Estimated by a model fitted to DFT

rutile GeO2 in P42/mnm, Al on Ge's site next to Sn on Ge's site by ML-DFT-HSE06 → binding energy (positive if they attract) (Al_Ge(-1) + Sn_Ge(0) → Al_Ge–Sn_Ge(-1)) -0.01 eV
monoclinic HfO2 in P21/c, In on Hf's site next to a vacancy of Hf by surrogate DFT-HSE06 → binding energy (positive if they attract) (between neutral defects) 0.8 eV